Estimated by a model fitted to DFT

[estimated HSE06] diamond cubic Si, nearest-neighbor pair of Pd at a Si site and Ge at a Si site: binding energy of the complex formed via Ge_Si(0) + Pd_Si(+1) → Ge_Si–Pd_Si(+1) = 0.07 eV
[ML-HSE06] polar orthorhombic HfO2 in Pca21, H at an interstitial site with Be occupying one Hf site as its nearest neighbour: binding energy with pair and constituents neutral = 5.3 eV
[ML-HSE06] alpha-Al2O3, 1NN complex of Ti substituting for Al with Sn occupying one Al site: complex binding energy for total charge +2 = -0.4 eV